Estimates, from a fitted model

For each compound: ML-estimated atomic volume [Å³]; ML-estimated formation enthalpy [eV/atom]; ML-estimated room-temperature thermal conductivity [W m⁻¹ K⁻¹]; ML-estimated bulk modulus K [GPa]
RbTbPdO$_3$, 15.66 -2.26 2.86 90
Mg₂CoWO₆, 10.44 -2.44 3.44 160
TeH$_3$C$_5$ClO, 14.31 -0.05 2.07 11
LiH$_4$SeNO$_5$, 10.48 -0.99 0.95 22
Ba0.85Ca0.15Al2O4, 14.36 -3.45 2.70 90
monoclinic LiSm$_2$WO$_6$ (P2$_1$/c), 12.08 -3.08 2.16 120
BeGe2, 17.29 0.00 17.7 79
Eu2HfO4, 15.04 -3.59 2.93 120
H9C6AsBrNO, 11.45 -0.16 1.74 11
Cmm2 Ba2SiGe2O8, 15.83 -2.78 1.93 78
B$_3$WCl$_3$O$_6$, 16.55 -2.04 3.34 19
EuReH$_5$MnO$_7$, 10.46 -1.73 2.36 61
CsHf2RbSe5, 32.0 -1.56 0.72 26
monoclinic MoH$_5$N$_3$O$_3$F$_4$ (C2/c), 10.70 -1.09 1.39 16
CsSmAs$_4$O$_{12}$, 15.48 -1.96 2.36 52
rhombohedral Tb$_2$Al$_6$Ge$_{0.32}$Si$_{3.68}$Pt (R-3m), 19.54 -0.59 20.4 90
SrFeCuLuSe3S2, 22.4 -1.31 1.34 52
orthorhombic ZnH$_{12}$Si$_3$Se$_2$N$_2$O$_6$ (Pbcm), 11.49 -1.20 1.39 23
Gd$_9$Fe$_2$P$_{11}$, 21.2 -1.44 2.04 80
AgH$_4$AuBr$_4$O$_2$, 18.89 -0.54 0.63 15
Te$_6$Cu$_5$In$_2$, 26.5 -0.27 4.56 44
LuNiP, 15.78 -1.23 13.0 130
monoclinic TePBr$_3$F$_6$ (P2$_1$/c), 21.9 -1.67 0.72 11
RbMoAs$_2$S$_7$, 24.9 -0.54 1.18 17